compound & space group & theory & estimated band gap [eV] \\
\hline
Na2SnS3 & Cmm2 & ML-HSE06 & 3.04 \\
HfW3Cl10 & Pnnm & ML-HSE06 & 3.61 \\
Cu2CdGeSeS3 & Cm & ML-GW (G0W0@r²SCAN) & 0.91 \\
TlGeSe3 & P1 & ML-DD-r²SCANH with spin-orbit coupling & 1.97 \\